1. cubic BaS(100) with a trigonal Si3N4(10-10) overlayer: ML-r2SCAN+rVV10 (remark: this method failed a lab check) ideal work of separation (W_sep) 1.5 J/m²
2. Zr8Ti16Ge3 (C2/c): ML-DFT-r2SCAN heat of formation -0.2 eV/atom